formula  symmetry  system  functional  ΔE for site exchange of a nearby atom pair [eV]
Ba3Ag2Hf2  Pbcm, no. 57  single Hf ↔ Ag site swap, charge: 0  ML-r2SCAN  1.28
LaZn2  P6/mmm  Zn and La on each other's sites, charge: 0  ML-r2SCAN  2.73
CaRuGe3  I4mm, no. 107  single Ge ↔ Ru site swap, charge: 0  ML-r2SCAN  1.54
Pb(OH)I  Pnma  Pb and I on each other's sites, charge: 0  ML-r2SCAN  4.07
U3Fe3Sn4  I-43d  Sn and U on each other's sites, charge: 0  ML-r2SCAN  1.81
Sc4TaN5  C2/m, no. 12  single Sc ↔ Ta site swap, charge: 0  ML-r2SCAN  -0.25
Zn2MoO5  P-1, no. 2  single Mo ↔ Zn site swap, charge: 0  ML-r²SCAN+rVV10  3.10
Ta5C4Sb2  R-3m  C and Ta on each other's sites, charge: 0  ML-r2SCAN  8.43
PtS  P4_2/mmc, no. 131  single Pt ↔ S site swap, charge: 0  ML-r2SCAN  4.13
HfMnZn2  C2/c  Zn and Mn on each other's sites, charge: 0  ML-r2SCAN  0.23
In3ScSb4  P-43m, no. 215  single Sc ↔ In site swap, charge: 0  ML-r²SCAN+rVV10  1.10
SmCrO3  Pnma  O and Sm on each other's sites, charge: 0  ML-r2SCAN  10.26
BaBiBS4  P-1, no. 2  single B ↔ Ba site swap, charge: 0  ML-r²SCAN+rVV10  3.59
Li3TaO4  P2/m, no. 10  single Li ↔ Ta site swap, charge: 0  ML-r2SCAN  1.67
Mn4Ga6Ag7Pd7  Fmmm, no. 69  single Mn ↔ Ag site swap, charge: 0  ML-r2SCAN  -0.05
C4H3ClO4  Pm, no. 6  single H ↔ Cl site swap, charge: 0  ML-r2SCAN  1.27
Au2MnGeS4  I-4, no. 82  single Au ↔ Mn site swap, charge: 0  ML-r2SCAN  0.26
AuSb3  Cmce, no. 64  single Au ↔ Sb site swap, charge: 0  ML-r2SCAN  1.00
V2NiRh5  I4/mmm  Ni and Rh on each other's sites, charge: 0  ML-r2SCAN  -0.11
TaSb  I4_1md, no. 109  single Sb ↔ Ta site swap, charge: 0  ML-r2SCAN  4.76
CsMgBe3F9  P-6c2, no. 188  single Cs ↔ Mg site swap, charge: 0  ML-r2SCAN  3.99
TlEuSe2  P-6, no. 174  single Eu ↔ Tl site swap, charge: 0  ML-r²SCAN+rVV10  0.25
Sr4HfN4  P-1, no. 2  single Hf ↔ Sr site swap, charge: 0  ML-r2SCAN  2.02
Th2Pd2Pb  P4/mbm, no. 127  single Pb ↔ Pd site swap, charge: 0  ML-r2SCAN  1.28